an YAg(100)/CoSi<sub>2</sub>(110) stack, coincidence cell 3 was studied in ML-r2SCAN+rVV10 (remark: this method failed a lab check), where its W<sub>sep</sub> equals 3.47 J m-2. Within ML-r2SCAN+rVV10, P4/nmm LiOH(001) on Pm-3m TlCl(100) (remark: this method failed a lab check) is found to have a W<sub>sep</sub> of 0.23 J m-2. Pm-3m KZnF3(100) on I-42m Cu2CdSnS4(001) was studied in ML-r2SCAN+rVV10 (remark: this method failed a lab check), where its W<sub>sep</sub> equals 0.67 J m-2. Within ML-r2SCAN+rVV10, a ZrGe(010)/LaCd(110) stack (remark: this method failed a lab check) is found to have a W<sub>sep</sub> of 2.13 J m-2. Within ML-r2SCAN+rVV10, an Ir(110)/Cs<sub>2</sub>ZrCl<sub>6</sub>(100) stack, coincidence cell 2 (remark: this method failed a lab check) is found to have a W<sub>sep</sub> of 0.43 J m-2. a Ba<sub>3</sub>GeO(010)/ZnGeAs<sub>2</sub>(110) stack was studied in ML-r2SCAN+rVV10 (remark: this method failed a lab check), where its W<sub>sep</sub> equals 1.21 J m-2. Within ML-r2SCAN+rVV10, a NbPd<sub>3</sub>(112)/ZrSe<sub>2</sub>(0001) stack (remark: this method failed a lab check) is found to have a W<sub>sep</sub> of 1.24 J m-2. P63/mmc NbSe2(0001) on P21/c HfO2(10-1), fit 2 was studied in ML-r2SCAN+rVV10 (remark: this method failed a lab check), where its W<sub>sep</sub> equals 0.47 J m-2. a CsICl<sub>2</sub>(01-12)/hexagonal C(0001) stack was studied in ML-r2SCAN+rVV10 (remark: this method failed a lab check), where its W<sub>sep</sub> equals 0.22 J m-2. Within ML-r2SCAN+rVV10, a 4H SiC(11-20)/BaPd(010) stack (remark: this method failed a lab check) is found to have a W<sub>sep</sub> of 1.51 J m-2. Within ML-r2SCAN+rVV10, a Ba<sub>2</sub>ZnSb<sub>2</sub>(110)/ZnTe(110) stack (remark: this method failed a lab check) is found to have a W<sub>sep</sub> of 0.48 J m-2. P213 CoSi(100) on I-42d AgAlSe2(101) was studied in ML-r2SCAN+rVV10 (remark: this method failed a lab check), where its W<sub>sep</sub> equals 1.22 J m-2. Within ML-r2SCAN+rVV10, P4/nmm SrHBr(001) on Fm-3m Li2S(110) (remark: this method failed a lab check) is found to have a W<sub>sep</sub> of 0.27 J m-2. Within ML-r2SCAN+rVV10, a KNdTe<sub>2</sub>(0001)/Bi<sub>2</sub>Te<sub>2</sub>Se(0001) stack (remark: this method failed a lab check) is found to have a W<sub>sep</sub> of 0.25 J m-2. Within ML-r2SCAN+rVV10, a Rh<sub>2</sub>P(111)/Zn<sub>2</sub>SnO<sub>4</sub>(001) [spinel (100)] stack (remark: this method failed a lab check) is found to have a W<sub>sep</sub> of 1.57 J m-2. a Nd<sub>2</sub>O<sub>2</sub>Se(01-11)/PdCu<sub>3</sub>(100) stack was studied in ML-r2SCAN+rVV10 (remark: this method failed a lab check), where its W<sub>sep</sub> equals 1.42 J m-2. a Ta<sub>2</sub>N(10-10)/ferroelectric orthorhombic ZrO<sub>2</sub>(110) stack was studied in ML-r2SCAN+rVV10 (remark: this method failed a lab check), where its W<sub>sep</sub> equals 2.92 J m-2. Pmc21 AlInN2(110) [wurtzite (10-10)] on Pa-3 PdSb2(110) was studied in ML-r2SCAN+rVV10 (remark: this method failed a lab check), where its W<sub>sep</sub> equals 1.62 J m-2. Within ML-r2SCAN+rVV10, a Mg<sub>2</sub>Si(111)/AlGaAs<sub>2</sub>(100) [zincblende (110)] stack (remark: this method failed a lab check) is found to have a W<sub>sep</sub> of 0.78 J m-2. P63/mmc GaSe(0001) on R-3m Ca2AsI(0001) was studied in ML-r2SCAN+rVV10 (remark: this method failed a lab check), where its W<sub>sep</sub> equals 0.12 J m-2. Within ML-r2SCAN+rVV10, a Mg(0001)/RbCaF<sub>3</sub>(110) stack (remark: this method failed a lab check) is found to have a W<sub>sep</sub> of 0.56 J m-2. Within ML-r2SCAN+rVV10, a Ba<sub>2</sub>TiO<sub>4</sub>(10-1)/YNiSb(110) stack (remark: this method failed a lab check) is found to have a W<sub>sep</sub> of 1.34 J m-2. Within ML-r2SCAN+rVV10, a LaNi<sub>2</sub>(111)/SiC(100) (F-43m) stack (remark: this method failed a lab check) is found to have a W<sub>sep</sub> of 4.12 J m-2. a TaO<sub>2</sub>(100)/Lu<sub>2</sub>SiO<sub>5</sub>(11-1) stack was studied in ML-r2SCAN+rVV10 (remark: this method failed a lab check), where its W<sub>sep</sub> equals 1.62 J m-2. a CdZnTe<sub>2</sub>(112) [zincblende (110)]/BaSe<sub>3</sub>(001) stack was studied in ML-r2SCAN+rVV10 (remark: this method failed a lab check), where its W<sub>sep</sub> equals 0.36 J m-2. a Cu<sub>2</sub>MgSiSe<sub>4</sub>(010)/CsAgO(101) stack, coincidence cell 2 was studied in ML-r2SCAN+rVV10 (remark: this method failed a lab check), where its W<sub>sep</sub> equals 0.34 J m-2. Within ML-r2SCAN+rVV10, a PrN(100)/NdS<sub>2</sub>(100) stack (remark: this method failed a lab check) is found to have a W<sub>sep</sub> of 0.64 J m-2. Within ML-r2SCAN+rVV10, a HfS<sub>2</sub>(0001)/hexagonal CdSe(0001)A stack (remark: this method failed a lab check) is found to have a W<sub>sep</sub> of 0.27 J m-2. R-3m NaInS2(10-14) on C2/m Al2O3(100) was studied in ML-r2SCAN+rVV10 (remark: this method failed a lab check), where its W<sub>sep</sub> equals 0.49 J m-2. Fm-3m HfN(100) on R-3m Ti8C5(0001) was studied in ML-r2SCAN+rVV10 (remark: this method failed a lab check), where its W<sub>sep</sub> equals 3.32 J m-2. Within ML-r2SCAN+rVV10, a TlAlF<sub>4</sub>(001)/Bi<sub>2</sub>GeO<sub>5</sub>(100) stack (remark: this method failed a lab check) is found to have a W<sub>sep</sub> of 0.32 J m-2. a SnO<sub>2</sub>(110)/Sb<sub>2</sub>Se<sub>3</sub>(100) stack was studied in ML-r2SCAN+rVV10 (remark: this method failed a lab check), where its W<sub>sep</sub> equals 0.60 J m-2.